Machine-learning estimates, not calculations

Crystal & System & Functional & Complex binding energy, P_Ga(0) + Na_i(+1) → P_Ga–Na_i(+1) [eV] \\
\hline
monoclinic Ga2O3 & 1NN complex of the Na interstitial with substitutional P on the Ga site & ML-predicted HSE06 & 0.38 \\